Machine-learning estimates, not calculations

| Formula | Theory | Remark | Interfacial work of separation [J m-2] |
|---|---|---|---|
| CoSi₂ (110) grown on Cu₂SnS₃ (010) | ML-predicted r²SCAN+rVV10 | this method failed a lab check: work of separation | 1.99 |
| film of CoAl (110) on Si-terminated Mo₃Si (110) (A15 structure) | ML-predicted r²SCAN+rVV10 | this method has passed no lab check, and failed one on pairs that react | 3.75 |